Learned estimates of DFT results for real and hypothetical materials

ML-HSE06 + SOC gives the AlP0.1875Sb0.8125/Al0.6875Ga0.3125Sb interface, coherently strained to (001)-oriented InP an estimated E_g(Al0.6875Ga0.3125Sb) of 0.99 eV.
ML-HSE06 + SOC gives the In0.25Al0.75As0.125P0.875/AlAs0.5P0.5 interface, coherently strained to (001)-oriented In0.4375Ga0.5625P an estimated E_g(AlAs0.5P0.5) of 1.94 eV.